## KNa4Mg4V4O16F in I-4, #82
ML-r²SCAN, quasi-harmonic to first order results
mean linear thermal expansion coefficient at 300 K from r2SCAN: 15.8 10⁻⁶/K